| compound | symmetry | system | theory | remark | result |
|---|---|---|---|---|---|
| Sr$_{2}$GeSe$_{4}$ | Ama2, No. 40 | Si at the Ge position (Si$_\text{Ge}$) | ML-DD-RSH-CAM | further charges may be stable | (+/0) level's depth below the conduction band minimum 2.55 eV |
| BaCuGe$_{2}$O$_{6}$ | P2$_{1}$/c, No. 14 | - | ML-r²SCAN | - | estimated dE_g^dir/d ln V 0.14 eV |